Approximate values: calculated results with some random noise added.

Using approximate r²SCAN+rVV10 with HSE06 band edges, we find that the valence band offset ΔE_v (positive if lower in MoS2) for MoS2 on WSi2N4 (remark: this method failed a lab check: barrier for holes) is about 0.57 eV.
Estimated valence band offset ΔE_v (positive if lower in Mo0.75W0.25Se2) for a vertical W0.25Mo0.75Se2/ZrNBr heterostructure of monolayers (remark: this method failed a lab check: barrier for holes) (approximate r²SCAN+rVV10 with HSE06 band edges): -1.2 eV.
Using approximate r²SCAN+rVV10 with HSE06 band edges, we find that the valence band offset ΔE_v (positive if lower in SnS2) for a vertical SnS2/SbI3 heterostructure of monolayers (remark: this method failed a lab check: barrier for holes) is 1.33 eV.
Density functional theory with approximate r²SCAN+rVV10 with HSE06 band edges puts the valence band offset ΔE_v (positive if lower in WSi2N4) for WSi2N4 on GeSe (remark: this method failed a lab check: barrier for holes) at 1.33 eV.
Property: valence band offset ΔE_v (positive if lower in ZrSSe); system: a vertical ZrSSe/SnS heterostructure of monolayers (remark: unreliable, as it has next to no gap; this method failed a lab check: barrier for holes); approximate r²SCAN+rVV10 with HSE06 band edges value: 0.85 eV.
Approximate r²SCAN+rVV10 with HSE06 band edges valence band offset ΔE_v (positive if lower in Mo0.75W0.25S2) for a vertical W0.25Mo0.75S2/SnSe2 heterostructure of monolayers (remark: this method failed a lab check: barrier for holes): about -0.3 eV.
Modelling a vertical PbFI/PbI2 heterostructure of monolayers (remark: this method failed a lab check: barrier for holes) with approximate r²SCAN+rVV10 with HSE06 band edges, one finds that the valence band offset ΔE_v (positive if lower in PbFI) is 0.43 eV.
For a vertical PtSSe/PtTe2 heterostructure of monolayers (remark: this method failed a lab check: barrier for holes), the valence band offset ΔE_v (positive if lower in PtSSe) expected from approximate r²SCAN+rVV10 with HSE06 band edges is about 1.24 eV.
Using approximate r²SCAN+rVV10 with HSE06 band edges, we find that the valence band offset ΔE_v (positive if lower in ZrNBr) for a vertical ZrNBr/BiI3 heterostructure of monolayers (remark: this method failed a lab check: barrier for holes) is 0.58 eV.
Evaluating the valence band offset ΔE_v (positive if lower in SbI3) for a vertical SbI3/phosphorene heterostructure of monolayers (remark: this method failed a lab check: barrier for holes) with approximate r²SCAN+rVV10 with HSE06 band edges gives about 1.26 eV.
For the valence band offset ΔE_v (positive if lower in SnS2) of a vertical SnS2/PtSSe heterostructure of monolayers (remark: this method failed a lab check: barrier for holes), approximate r²SCAN+rVV10 with HSE06 band edges yields 1.4 eV.
Within the approximate r²SCAN+rVV10 with HSE06 band edges approximation, the valence band offset ΔE_v (positive if lower in In2Se3-tet) for a vertical In2Se3-tet/GeI2 heterostructure of monolayers (remark: this method failed a lab check: barrier for holes) takes the value about -0.5 eV.
Property: valence band offset ΔE_v (positive if lower in MoSi2N4); system: a vertical MoSi2N4/BiI3 heterostructure of monolayers (remark: this method failed a lab check: barrier for holes); approximate r²SCAN+rVV10 with HSE06 band edges value: about -0.5 eV.
Going by approximate r²SCAN+rVV10 with HSE06 band edges, the valence band offset ΔE_v (positive if lower in GaSe) for a vertical GaSe/BiI3 heterostructure of monolayers (remark: this method failed a lab check: barrier for holes) should be about -0.81 eV.
